We take the ML-estimated energy gap of LaVSe2O8 (Aem2) to be 3.12 eV.

Input parameters for TbYO3: ML-estimated forbidden gap = 4.74 eV

The ML-estimated highest zone-centre phonon frequency of La0.53Tb0.47Sn5Ir (room temperature) is 190 cm⁻¹.

Slide 4: Sr2Ni0.19Zn0.81TeO6 at a glance
ML-estimated fundamental band gap: 4.0 eV

Moreover, TmTl9Te6 [I4/m] has an ML-estimated lattice constant c of 1.642 nm.

Lu4Sn3O12 has an ML-estimated energy gap of 4.58 electron volts.

A: AgSbSe1.2Te0.8 has an ML-estimated thermal conductivity κ of 0.203 W/(m K).

Na3Y3Ag6S2I14 (ML-estimated formation enthalpy: -1.09 eV per atom)

Importantly, the ML-estimated fundamental gap of ScBiIn2S6 (P21/m) is 1.3 eV.

props['Co2PHO5']['ML-estimated bandgap'] = '3.3 eV'

The ML-estimated bulk modulus shown by K4Na2SeO6 is 44.6 GPa.

ML-estimated thermal conductivity of CePt2As2 at 300 K: 6.1 W/m·K

The ML-estimated formation enthalpy exhibited by CrAl2Fe is 0.06 eV atom⁻¹.

Correction: the ML-estimated forbidden gap of LiLu0.05In0.95Te2 is 1.5 electronvolts.

"InAl0.2Ga0.8S2Se","ML-estimated band gap","2.82 eV"

We take the ML-estimated atomic volume of PrH2SO5F to be 11.53 Å³ per atom.